Q: What does ML-r2SCAN+rVV10 give for melt-quenched amorphous 30.9Ta2O5-33.6GeO2-32.2TiO2-3.4Nb2O5 (mol%) (remark: a learned potential made the glass)?
A: The mass density ρm is 5.76 g/cm3.

Q: What does ML-r²SCAN give for GaTaO4 in Pc (remark: without LO-TO splitting)?
A: The highest phonon wavenumber at q = 0 (without LO–TO splitting) is 881 cm^-1.

Q: What does ML-r2SCAN+rVV10 with HSE06 band edges give for a strontium vacancy in SrCa2Se3 in P-3m1 (remark: further charges may be stable)?
A: The (0/−1) acceptor level above the valence band is 0.50 eV.

Task: estimate the ML-r²SCAN result for Rb4SiGePb2O8 in P2_1/m.
Answer: static k value 8.9

Task: estimate the ML-r²SCAN result for Sc9In4Ga3O24 in P2_1/m.
Answer: conduction-band effective mass 0.52 mₑ

Q: What does ML-r2SCAN+rVV10 with HSE06 band edges give for P4/nmm PrOBr(001) on R-3 CaPdF6(01-12) (remark: 4f levels left out)?
A: The Ev(PrOBr) - Ev(CaPdF6) is 2.43 eV.

Task: estimate the ML-r2SCAN+rVV10 with HSE06 band edges result for the Pd(001)/ZnWO4(010) interface.
Answer: barrier height ΦBn 1.04 eV

Task: estimate the ML-r²SCAN result for Yb24O33(PO4)2 in P222.
Answer: high-frequency dielectric constant ε∞ 4.30